# Estimates from a network trained on simulations for real and hypothetical materials (not calculations)

According to ML-r2SCAN+rVV10, amorphous Ti-Y-Si-O (cation ratio Ti:Y:Si = 52:30:18) (remark: a learned potential made the glass) has an energy of formation from the elements of -3.44 eV/atom.
At the ML-r2SCAN+rVV10 level, amorphous Sn32.1Ga4.6Al1.5O39N22.9 (remark: a learned potential made the glass) shows an energy of formation from the elements of -1.18 eV/atom.
At the ML-r2SCAN level, amorphous iron-boron-phosphorus (48 at.% Fe, 40 at.% B and 12 at.% P) (remark: a learned potential made the glass) shows an energy of formation from the elements of -0.02 eV/atom.
At the ML-r2SCAN+rVV10 level, amorphous Ge13As21Se66 (remark: a learned potential made the glass) shows an energy of formation from the elements of -0.09 eV/atom.
At the ML-r2SCAN level, amorphous zirconium-tungsten-iron-boron (76 at.% Zr, 11 at.% W, 7 at.% Fe and 6 at.% B) (remark: a learned potential made the glass) shows an energy of formation from the elements of 0.09 eV/atom.
At the ML-r2SCAN+rVV10 level, amorphous lithium-arsenic-tellurium-sulfur (8 at.% Li, 6 at.% As, 43 at.% Te and 43 at.% S) (remark: a learned potential made the glass) shows an energy of formation from the elements of -0.02 eV/atom.
According to ML-r2SCAN, amorphous Zr64B27Ti9 (remark: a learned potential made the glass) has an energy of formation from the elements of -0.17 eV/atom.
At the ML-r2SCAN+rVV10 level, amorphous Ir40Zr26Zn21Ti13 oxide (remark: a learned potential made the glass) shows an energy of formation from the elements of -2.44 eV/atom.
According to ML-r2SCAN+rVV10, amorphous W/Si-doped TiO2 (11 cation % W and 7 cation % Si) (remark: a learned potential made the glass) has an energy of formation from the elements of -3.12 eV/atom.
According to ML-r2SCAN+rVV10, amorphous B63Ni28Al9 oxide (remark: a learned potential made the glass) has an energy of formation from the elements of -2.38 eV/atom.
At the ML-r2SCAN+rVV10 level, amorphous germanium-phosphorus-tellurium-sulfur (24 at.% Ge, 22 at.% P, 5 at.% Te and 49 at.% S) (remark: a learned potential made the glass) shows an energy of formation from the elements of -0.15 eV/atom.
According to ML-r2SCAN+rVV10, amorphous Sn68Te21Si11 oxide (remark: a learned potential made the glass) has an energy of formation from the elements of -1.75 eV/atom.
At the ML-r2SCAN+rVV10 level, amorphous Si84Al16 oxynitride with 43% N (remark: a learned potential made the glass) shows an energy of formation from the elements of -2.08 eV/atom.
At the ML-r2SCAN+rVV10 level, amorphous N97W3 oxynitride with 31% N (remark: a learned potential made the glass) shows an energy of formation from the elements of -0.87 eV/atom.
According to ML-r2SCAN, amorphous titanium-zirconium-copper-silicon (35 at.% Ti, 35 at.% Zr, 18 at.% Cu and 12 at.% Si) (remark: a learned potential made the glass) has an energy of formation from the elements of -0.16 eV/atom.
At the ML-r2SCAN+rVV10 level, amorphous Zr-Lu-Si-Ta-O (cation ratio Zr:Lu:Si:Ta = 74:13:7:6) (remark: a learned potential made the glass) shows an energy of formation from the elements of -3.60 eV/atom.
According to ML-r2SCAN+rVV10, amorphous Ni48Zr31Si21 oxide (remark: a learned potential made the glass) has an energy of formation from the elements of -2.77 eV/atom.
At the ML-r2SCAN+rVV10 level, amorphous strontium-tellurium-sulfur (51 at.% Sr, 21 at.% Te and 28 at.% S) (remark: a learned potential made the glass) shows an energy of formation from the elements of -1.69 eV/atom.
According to ML-r2SCAN, amorphous Ni49Fe41Hf10 (remark: a learned potential made the glass) has an energy of formation from the elements of -0.04 eV/atom.
According to ML-r2SCAN+rVV10, amorphous Sb19Ba33Ag13Te35 (remark: a learned potential made the glass) has an energy of formation from the elements of -0.92 eV/atom.
At the ML-r2SCAN level, amorphous Fe71B21Cr8 (remark: a learned potential made the glass) shows an energy of formation from the elements of 0.07 eV/atom.
According to ML-r2SCAN+rVV10, amorphous Zn48Ge32Si20 oxide (remark: a learned potential made the glass) has an energy of formation from the elements of -1.96 eV/atom.
According to ML-r2SCAN, amorphous cobalt-zinc-boron (72 at.% Co, 13 at.% Zn and 15 at.% B) (remark: a learned potential made the glass) has an energy of formation from the elements of 0.06 eV/atom.
At the ML-r2SCAN+rVV10 level, amorphous Ta-Si-Te-O (cation ratio Ta:Si:Te = 40:31:29) (remark: a learned potential made the glass) shows an energy of formation from the elements of -2.48 eV/atom.
At the ML-r2SCAN+rVV10 level, amorphous Sn83Ni17 oxynitride with 50% N (remark: a learned potential made the glass) shows an energy of formation from the elements of -0.83 eV/atom.
According to ML-r2SCAN+rVV10, amorphous In52Si25Ga23 oxide (remark: a learned potential made the glass) has an energy of formation from the elements of -2.15 eV/atom.
At the ML-r2SCAN+rVV10 level, amorphous Al57Hf38Si5 oxide (remark: a learned potential made the glass) shows an energy of formation from the elements of -3.42 eV/atom.
According to ML-r2SCAN+rVV10, amorphous YTe4 (remark: a learned potential made the glass) has an energy of formation from the elements of -0.41 eV/atom.
At the ML-r2SCAN+rVV10 level, amorphous Ta-Si-Mg-O (cation ratio Ta:Si:Mg = 47:28:25) (remark: a learned potential made the glass) shows an energy of formation from the elements of -3.01 eV/atom.
According to ML-r2SCAN+rVV10, amorphous Ge-Sr-In-Ti-O (cation ratio Ge:Sr:In:Ti = 75:9:9:7) (remark: a learned potential made the glass) has an energy of formation from the elements of -1.95 eV/atom.
At the ML-r2SCAN+rVV10 level, amorphous Al66Mo34 oxide (remark: a learned potential made the glass) shows an energy of formation from the elements of -2.82 eV/atom.
At the ML-r2SCAN level, amorphous Co73Hf14Ni10Al3 (remark: a learned potential made the glass) shows an energy of formation from the elements of -0.04 eV/atom.